Estimates, from a fitted model

# ML-estimated volume per atom [Å³]; ML-estimated melting point [kelvins]
CaAsS3, 23.0 983
Co2.55C0.45Bi2S2, 17.50 1050
FeCu2GeTe4, 26.2 897
TiVNiH6O5, 8.27 917
SrMn2O5, 11.99 1750
Na7NbAs4, 25.2 1057
Ga2P2H16C4Te7N2, 16.79 584
Ba13Dy8Mn4Pt4O37, 14.99 2021